Surrogate-model predictions

| Crystal | Space group | Case | Functional | Remark | Result |
|---|---|---|---|---|---|
| Sc2O3 | Ia-3 | 0 state of Mo on interstitial sites, bixbyite | ML-predicted r2SCAN | - | migration energy 1.86 eV |
| C | - | interstitial Si atom [-2], diamond-cubic | ML-predicted r2SCAN | - | migration barrier 4.43 eV |
| α-quartz SiO2 | - | arsenic on the silicon site paired with interstitial nitrogen | ML-HSE06 | - | binding energy (positive if they attract) (As_Si(+1) + N_i(-1) → As_Si–N_i(0)) 2.57 eV |
| hexagonal La2O3 | - | Mg at a La site beside Hf on the La site | estimated HSE06 | - | neutral-state association energy 4.51 eV |
| h-BN | P63/mmc | Mg at a site normally held by B and a single Mo atom replacing B side by side | estimated HSE06 | - | binding energy (positive if they attract) (between neutral defects) 3.15 eV |
| monoclinic HfO2 | - | La on Hf's site next to Te on O's site | surrogate HSE06 | - | reaction energy gain for La_Hf(+1) + Te_O(+6) → La_Hf–Te_O(+7) 1.55 eV |
| α-Al2O3 | - | P_Al-Sc_Al complex | estimated HSE06 | - | binding energy for P_Al(+2) + Sc_Al(0) → P_Al–Sc_Al(+2) 0.27 eV |
| β-Ga2O3 | - | interstitial C beside Hf in place of one Ga atom | ML-HSE06 | shallow levels aren't counted | +3/+2 level, VBM-referenced 1.92 eV |
| alpha-CaF2 | - | Ca vacancy beside a C atom occupying a Ca site | ML-predicted HSE06 | - | binding energy (positive if they attract) (C_Ca(0) + v_Ca(-2) → C_Ca–v_Ca(-2)) 0.59 eV |
| diamond cubic silicon | Fd-3m | substitutional Te dopant adjacent to a vanadium interstitial | surrogate HSE06 | - | binding energy (positive if they attract) (Fermi level at the conduction band's bottom) 0.98 eV |
| zinc-blende SiGe | F-43m | Ga at a Si site next to Se replacing a Si atom, an ordered alloy | ML-predicted HSE06 | - | binding energy (positive if they attract) (Fermi level at mid-gap) 0.53 eV |
| zinc-blende ZnSe | - | Br_Se with a neighbouring V_Se with charge +1 | estimated r2SCAN | - | kinetic barrier to long-range diffusion 2.21 eV |
| alpha-SnO | - | P_O substitutional defect in the first coordination shell of the F interstitial | ML-HSE06 | - | charge-conserving binding energy for P_O(-1) + F_i(+1) → P_O–F_i(0) 0.91 eV |
| wurtzite AlN | P63mc | Zn substituting for Al with one P atom in place of a host Al atom as its nearest neighbour | estimated HSE06 | - | Fermi-level-dependent binding energy at mid-gap 1.22 eV |
| zinc-blende ZnS | F-43m | single Cl atom replacing S as a nearest neighbour of Cl occupying one S site | ML-predicted HSE06 | - | binding energy (positive if they attract) (Fermi level at mid-gap) -0.31 eV |
| bixbyite In2O3 | - | N(i)^-3 | surrogate r2SCAN | - | migration barrier 2.03 eV |
| HfSiO4 | I41/amd | nearest-neighbour configuration of one Be atom in place of a host Hf atom and substitutional C on the Hf site | ML-HSE06 | shallow levels aren't counted | ε(-4/-6) measured down from the conduction band edge 0.47 eV |
| SiC | F-43m | Ni migration by the interstitial mechanism, 3C, charge +2 | ML-estimated r2SCAN | - | migration barrier 2.79 eV |
| GaP | F-43m | interstitially diffusing Cd carrying total charge +2, zinc-blende | estimated r2SCAN | - | rate-limiting migration barrier 0.66 eV |
| Hf0.5Zr0.5O2 in hafnia's polar orthorhombic form, with Hf and Zr in alternate (001) planes | - | C_O-Mn_i pair | ML-estimated HSE06 | shallow levels aren't counted | ε(+3/+1) referenced to the valence band edge 2.56 eV |
| rutile GeO2 | P42/mnm | extra, interstitial hydrogen atom beside carbon in place of one oxygen atom | ML-predicted HSE06 | shallow levels aren't counted | +7/+5 level below the conduction band minimum 3.29 eV |
| wurtzite GaN | - | complex of Ta on the Ga site and interstitial Ga | surrogate HSE06 | - | pair binding energy for a Fermi level at mid-gap -0.8 eV |
| CuAu-type InGaAs2 | - | complex of one Te atom in place of a host As atom and Na substituting for Ga at nearest-neighbour separation, an ordered alloy | ML-predicted HSE06 | - | neutral binding energy 1.19 eV |
| orthorhombic Si2N2O | - | F on O's site next to Na on Si's site | surrogate HSE06 | - | neutral-state association energy 5.89 eV |